Estimates only: a machine-learned model predicted what each named method would give, and no value below is a calculation or measurement. Some random noise has been added.

According to ML-predicted DFT-r2SCAN, the separation energy per unit area (after relaxation, impurity kept on the side that minimizes the energy) for an interface holding O impurities at 4.9e14 cm⁻² between Rh(001) and ZrO2(100) (polar orthorhombic hafnia structure) (remark: not checked against measurements) equals about 1.3 J/m^2.
With exchange and correlation described by ML-predicted DFT-HSE06, the pair binding energy for neutral pair from neutral constituents (energy cost of separating the pair) for the complex formed by Ag at the Ga position and the Li interstitial in zinc-blende GaAs (F-43m, no. 216) is about 2.1 eV.
What does ML-predicted DFT-HSE06 give for the binding energy of the complex (neutral pair from neutral constituents, energy released on pairing) of the complex formed by an Ag interstitial and a N interstitial (Ag_{i}–N_{i}) in cubic Y2O3? 3.6 eV.
The interstitial trapping energy for the dopant-decorated vacancy InV in diamond-cubic Ge with interstitial Au attached (remark: all defects neutral), according to ML-predicted DFT-HSE06, is 4.2 eV.
This section concerns a substitutional F impurity at the Se site adjacent to an interstitial Na atom in ZnSe, whose association energy for neutral defects (positive means attraction) in ML-predicted DFT-HSE06 is 1.1 eV.
The incremental binding energy (separate cluster and interstitial minus the combined complex, all neutral) obtained with ML-predicted DFT-HSE06 for the complex formed when interstitial Li joins the TeV complex in Si is 1.9 eV.
